Machine-learning estimates, not calculations

crystal; theory; remark; ideal work of separation [J m⁻²]
TmAu(110) on trigonal SiO2(01-11); ML-r2SCAN+rVV10; this method failed a lab check: work of separation; 2.32
K2Se(110) on Rb2Te(111); ML-r2SCAN+rVV10; -; 0.29
fcc Co(110) on β-W(110); ML-r2SCAN+rVV10; -; 5
Ta4AlC3(0001) on Th(110); ML-r2SCAN+rVV10; -; 3.22
MgF2(110) on AgGaSe2(101); ML-r2SCAN+rVV10; -; 0.48
Fm-3m Co2MnSi(110) on I4/mmm Sr2ZnN2(001); ML-r2SCAN+rVV10; this method failed a lab check: work of separation; 1.06
ScTaO4(010) on MgSb2O6(101); ML-r2SCAN+rVV10; -; 1.31
Al(111) on Ga2AsP(112) [zincblende (110)]; ML-r2SCAN+rVV10; this method failed a lab check: work of separation; 0.98
FePd(101) on PbS(100); ML-r2SCAN+rVV10; this method failed a lab check: work of separation; 1.53
HfB2(0001) on Bi(01-12); ML-r2SCAN+rVV10; -; 2.88
Pnma Pt3Ge2(100) on P-3m1 ZrSe2(0001); ML-r2SCAN+rVV10; this method failed a lab check: work of separation; 1.09
Fm-3m TaN(100) on I41md NbP(103); ML-r2SCAN+rVV10; -; 2.55